Machine-learning estimates, not calculations

Within surrogate HSE06 hybrid DFT, the N–C complex (N_Se–C_Se) in 2H-tungsten diselenide (remark: shallow levels aren't counted) is found to have a transition level ε(2−/3−) measured from the VBM of 1.42 eV.
Migration of the Ag interstitial in SiGe (No. 216) (ordered zinc-blende, q = 0) was studied in ML-estimated r2SCAN meta-GGA, where its migration barrier equals 0.5 eV.